Surrogate-model predictions for materials that may not exist (not simulated directly)

Ag₂GdEu₂TbTe₆ (P6₃/mmc)
functional: ML-r²SCAN+rVV10
imaginary relative permittivity (2nk) at 633 nm: 3

copper bismuth oxide (Cu₃BiO₄) (P-43n)
functional: ML-r²SCAN
imaginary relative permittivity (2nk) at 633 nm: 2

La₃Mg₃SbCu₂ (P-62m)
functional: ML-r²SCAN
imaginary relative permittivity (2nk) at 633 nm: 19

LaNi2Ag (R-3m)
functional: ML-r²SCAN
imaginary relative permittivity (2nk) at 633 nm: 20

Sb₂RhGa₃ (P-6m2)
functional: ML-r²SCAN
imaginary relative permittivity (2nk) at 633 nm: 21

GdAuTl intermetallic (P-62m)
functional: ML-r²SCAN
imaginary relative permittivity (2nk) at 633 nm: 23

TiCu3Si3 (Amm2)
functional: ML-r²SCAN
imaginary relative permittivity (2nk) at 633 nm: 27

Y₂AlAu₄Zn₃ intermetallic (P-4m2)
functional: ML-r²SCAN
imaginary relative permittivity (2nk) at 633 nm: 9

Sc₉Ge₈Pt₁₀O₆ (C2/m)
functional: ML-r²SCAN
imaginary relative permittivity (2nk) at 633 nm: 14

Sc₂RhIn intermetallic (Fm-3m)
functional: ML-r²SCAN
imaginary relative permittivity (2nk) at 633 nm: 8

AuNiSGa (Pmmm)
functional: ML-r²SCAN
imaginary relative permittivity (2nk) at 633 nm: 14

tin iridium telluride (SnIr₄Te₈) (F-43m)
functional: ML-r²SCAN+rVV10
imaginary relative permittivity (2nk) at 633 nm: 11

Y24Sb2PIr6 (C2/m)
functional: ML-r²SCAN
imaginary relative permittivity (2nk) at 633 nm: 15

yttrium cadmium telluride (Y₄CdTe₃) (Cmmm)
functional: ML-r²SCAN+rVV10
imaginary relative permittivity (2nk) at 633 nm: 9

Ti2AgCo3 (P-3m1)
functional: ML-r²SCAN
imaginary relative permittivity (2nk) at 633 nm: 26

Sc5Ru4Ge (P4/mmm)
functional: ML-r²SCAN
imaginary relative permittivity (2nk) at 633 nm: 15